Surrogate-model predictions

ML-predicted r²SCAN+rVV10 run on AgGaTe₂(110) [I4̄2d] on SnSe(100) [Pnma] finished: W_sep = 0.29 J m⁻²
ML-predicted r²SCAN+rVV10 run on I-4 Cu2ZnSnSe4(001) on P4mm BaTiO3(100) finished: W_sep = 1.07 J m⁻²
ML-predicted r²SCAN+rVV10 run on MnPt(001) [P4/mmm] on InGaP₂(001) [P4̄m2] [zincblende (100)] (remark: this method failed a lab check: work of separation) finished: W_sep = 2.58 J m⁻²
ML-predicted r²SCAN+rVV10 run on RhSi(110) [P2₁3] on Zr₅Ge₃(101̄0) [P6₃/mcm] finished: W_sep = 3.69 J m⁻²
ML-predicted r²SCAN+rVV10 run on MnAs(101̄0) [P6₃/mmc] on PdCoO₂(0001) [R3̄m] finished: W_sep = 3.21 J m⁻²
ML-predicted r²SCAN+rVV10 run on ThTe(110) [Pm3̄m] on Mg₃NF₃(100) [Pm3̄m] (remark: this method failed a lab check: work of separation) finished: W_sep = 0.7 J m⁻²
ML-predicted r²SCAN+rVV10 run on TmIn₃(110) [Pm3̄m] on Pd₃B(001) [Pnma] finished: W_sep = 2.79 J m⁻²
ML-predicted r²SCAN+rVV10 run on Zr(101̄1) [P6₃/mmc] on WSe₂(0001) [P6₃/mmc] (remark: this method failed a lab check: work of separation) finished: W_sep = 1.81 J m⁻²
ML-predicted r²SCAN+rVV10 run on TaO₂(101) [P4₂/mnm] on NiSi(001) [Pnma] finished: W_sep = 2.14 J m⁻²
ML-predicted r²SCAN+rVV10 run on Fm-3m LaSb(100) on P42/mnm TiO2(100) (remark: this method failed a lab check: work of separation) finished: W_sep = 1.07 J m⁻²
ML-predicted r²SCAN+rVV10 run on MoP(0001) [P6̄m2] on InNbO₄(010) [P2/c] (remark: this method failed a lab check: work of separation) finished: W_sep = 2.49 J m⁻²
ML-predicted r²SCAN+rVV10 run on TaTe₄(100) [P4/mcc] on Ni₃P(110) [I4̄] finished: W_sep = 1.01 J m⁻²